# Learned estimates of DFT results for real and hypothetical materials (not simulated directly)

crystal	symmetry	system	functional	remark	result
Mg₂CdZn₂Te₅	I4̄m2, #119	-	ML-r2SCAN+rVV10	-	electron band mass 0.156 m_e
tetragonal LiOH (001)/monoclinic Cu₂GeSe₃ (010) junction	-	-	ML-r2SCAN+rVV10	this method failed a lab check	ideal work of separation 0.15 J m-2
amorphous Nb52Al36As12 oxide	-	-	ML-r2SCAN with HSE06's shift	a learned potential made the glass; this method failed a lab check	predicted band gap energy by the Tauc method 4.35 eV
L12 VIr₃ (110)/cubic CaO (100) junction	-	-	ML-r2SCAN+rVV10	this method failed a lab check	ideal work of separation 1.63 J m-2
Li2AlHO2	P-3m1	neutral Li vacancy, Li-rich	ML-r2SCAN meta-GGA	-	formation energy 3.93 eV
glassy SiAlBaOxNy (Si:Al:Ba = 75:14:11, O:N = 29:71)	-	-	ML-r2SCAN with HSE06's shift	a learned potential made the glass; this method failed a lab check	predicted band gap energy by the Tauc method 4.57 eV
LaGa/a-HfO₂	-	-	ML-r2SCAN meta-GGA	a learned potential made the glass; this method failed a lab check	metal gate effective work function 3.29 eV
CsY₃Hf₂O₉	R3̄m, #166	(112̄3) face, from the bulk band edges	ML-HSE06 hybrid DFT	-	E_vac − E_VBM 6.34 eV
glassy Si₀.₆₇Na₀.₁₅Ba₀.₁₁Al₀.₀₇O₁.₆₃	-	-	ML-r2SCAN with HSE06's shift	a learned potential made the glass; this method failed a lab check	predicted band gap energy by the Tauc method 6.34 eV
Yb₃Y₈Ti₂In₆Rh₁₃	P1, #1	-	ML-r2SCAN meta-GGA	-	electrical resistivity at 300 K 81 micro-ohm cm
Ba2Ra3Nb10S12O18	P21/m	-	ML-r2SCAN meta-GGA	-	total (electronic + ionic) dielectric constant 23.1
Dy₂AuZn	Fm3̄m, #225	V_Zn[0], μ_Zn at the Zn-rich limit	ML-r2SCAN meta-GGA	-	formation energy 1.04 eV